Estimated by a model fitted to DFT

A copper atom occupying a germanium site paired with silicon on the germanium site in argutite (GeO2) was studied in surrogate HSE06 (remark: shallow levels aren't counted), where its -2/-3 level below the conduction band minimum equals 1.38 eV.